SrYbRuBr₆ (001) surface (space group C2/m) by ML-r²SCAN+rVV10 → ionization energy 4.84 eV
BaMg2As2 (space group Cc), (11-1) surface by ML-r2SCAN → ionization energy 3.79 eV
Zn₂HgTe₃ (101̄0) surface (space group P3̄1m) by ML-r2SCAN → ionization energy 5.23 eV
Sn₃SiO₅ (101) surface (space group P2₁) by ML-r2SCAN → ionization energy 5.14 eV
BeB2C2 (space group Pm), (001) surface by ML-r²SCAN+rVV10 → ionization energy 4.16 eV
KSbI₄ (010) surface (space group P2/c) by ML-r2SCAN → ionization energy 6.28 eV
Ca2MnN2 (space group Ibam), (010) surface by ML-r2SCAN → ionization energy 2.03 eV
AlAgO₂ (011̄2) surface (space group R3̄m) by ML-r2SCAN → ionization energy 5.29 eV
Ag₂ZnGeSe₂S₂ (010) surface (space group Pmn2₁) by ML-r2SCAN → ionization energy 5.44 eV
BaNd₂Te₄ (100) surface (space group Pnma) by ML-r2SCAN (remark: 4f levels left out) → ionization energy 4.65 eV
HgPbLiO₂ (314̄) surface (space group C2/c) by ML-r2SCAN → ionization energy 4.77 eV
ZnAl₂SnAs₄ (110) surface (space group I4̄) by ML-r2SCAN → ionization energy 5.33 eV
Cs₂Al₂Sb₂O₇ (0001) surface (space group P3̄m1) by ML-r2SCAN → ionization energy 4.37 eV
K₂TlSb₇ (010) surface (space group P1̄) by ML-r²SCAN+rVV10 → ionization energy 3.86 eV
TlH2AsO4 (space group I-42d), (110) surface by ML-r²SCAN+rVV10 → ionization energy 6.98 eV
Ag₂BeSnSe₄ (100) surface (space group I4̄) by ML-r2SCAN → ionization energy 5.70 eV
K₄CaP₁₄ (001) surface (space group P1) by ML-r2SCAN → ionization energy 4.22 eV
BeAl₂GeN₄ (102) surface (space group I4̄2m) by ML-r2SCAN → ionization energy 5.50 eV
CaLaSbTe (010) surface (space group Pca2₁) by ML-r²SCAN+rVV10 → ionization energy 4.16 eV
MgSiWO6 (space group P312), (0001) surface by ML-r2SCAN → ionization energy 6.88 eV
KNaGeF₆ (100) surface (space group Pnma) by ML-r2SCAN → ionization energy 8.48 eV
Mg3SiO5 (space group P4/nmm), (001) surface by ML-r2SCAN → ionization energy 5.53 eV
Sr₂CoTaO₆ (311) surface (space group Fm3̄m) by ML-r2SCAN → ionization energy 4.55 eV
FeTaO₄ (100) surface (space group I4₁md) by ML-r2SCAN → ionization energy 7.28 eV